These calculated values have been blurred a little, so none is exact.

Based on approximate DFT (r2SCAN), the upper limit of the migration energy for three-dimensional diffusion for interstitial Hf diffusion in zinc(II) oxide (ZnO) (q = +4) is estimated at about 2.08 eV.
With the approximate r2SCAN with HSE06 band edges functional, the n-type Schottky barrier for the Ti/ZnS(110) metal-semiconductor junction (remark: this method failed a lab check: a barrier's change between two contacts on one III–V crystal; this method failed a lab check: a barrier's change between two nitrides or other such compounds on Si or Ge) works out to 0.52 eV.
In the case of Sb for Si in plane 4 (site 1, with 4 Si as neighbours) at a contact of amorphous Ti0.50Si0.50 on Si, sample 17, the change in electron Schottky barrier height from approximate HSE06+SOC is -0.67 eV.
Note that the approximate hybrid DFT (HSE06) E_b for F_{O}[+] + Sn_{Zn}[+] + e⁻ ⇌ (F_{O}-Sn_{Zn})[+] (positive = bound) for a F atom occupying an O lattice site adjacent to a Sn atom occupying a Zn lattice site (FO–SnZn) in zinc(II) oxide (ZnO) is about 1.13 eV.
Using approximate DFT (r2SCAN), we find that the segregation energy per defect for a Σ3(111) grain boundary in Cu, second form, with O in hole 1, in a 10-fold cell is -0.28 eV.
The entry for substitutional Mg on Ge or Si sites at the Ge/Si(001) interface (at a coverage of 1.69 × 10¹⁴ atoms cm⁻²) records the approximate DFT (r2SCAN) energy change on moving the solute from the main interface site to a substitutional site in the 6th Si atomic layer as about 0.97 eV.
For a Zr atom occupying an Y lattice site (ZrY) in cubic yttria (No. 206), approximate DFT (r2SCAN) gives the (0/−) thermodynamic transition level above the valence band edge as about 4.67 eV.
Approximate hybrid DFT (HSE06) | a Ca atom occupying an Y lattice site adjacent to a Ca atom occupying an Y lattice site (CaY–CaY) in cubic yttria | metastable (0/−) thermodynamic transition level below the conduction band edge | 5.04 eV
Going by approximate DFT (r2SCAN), the dopant energy in bulk AlAs relative to bulk GaAs for Bi in place of As at the interface of AlAs on GaAs(001) (1.56×10¹⁴ per cm²) should be 0.34 eV.
Result for Sb on Ge's site next to a vacancy of O in rutile GeO2 (P42/mnm), approximate PBE0 level, E_b for Sb_{Ge}[+] + Vac_{O}[2+] ⇌ (Sb_{Ge}-Vac_{O})[3+] (positive = bound): -1.4 eV.
Approximate r2SCAN (Ansatz, on a learned potential's structure, cutoff ev: 700, mesh ang: 32) | a (10-11) grain boundary of ruthenium whose interstitial holes 1 and 2 are both filled by O | segregation energy per defect | about -1.9 eV
We consider a S atom occupying an O lattice site adjacent to a Zn atom occupying a Ga lattice site (SO–ZnGa) in monoclinic gallium(III) oxide (remark: S_O–Zn_Ga(+5) can rearrange into a lower defect; S_O–Zn_Ga(+5) has rearranged away from the named sites; S_O–Zn_Ga(+5) may not be converged; the host may rearrange around S_O–Zn_Ga(+5)), for which the approximate hybrid DFT (HSE06) metastable (5+/4+) thermodynamic transition level below the conduction band edge is about 1.78 eV.
Q: What is the approximate r2SCAN+rVV10 with HSE06 band edges conduction band lineup (phosphorene measured from MoSeS) for monolayer phosphorene stacked on monolayer MoSeS? A: about 0.53 eV.
In the approximate DFT (r2SCAN) description of Br migration by the interstitial mechanism in Y3Al5O12 (Ia-3d, garnet, charge -1) (remark: In r2SCAN a form with the displaced host atom further from the guest, or the host further rearranged, lies up to 0.9 eV below the lowest compact form), the three-dimensional migration energy is about 1.36 eV.
The entry for the VNi2Ga/AlGaN2(000-1) metal-semiconductor junction (remark: this method failed its lab check) records the approximate r2SCAN with HSE06 band edges p-type Schottky barrier as about 1.63 eV.
In approximate hybrid DFT (HSE06), the three-dimensional migration energy associated with Sr migration by the vacancy mechanism in TiO2 (P42/mnm, rutile, on Ti's site, paired with a vacancy of Ti, charge -6) (remark: The guest and the vacancy have formal charges of one sign, so they may repel, and be kept together only by the definition) is 1.25 eV.
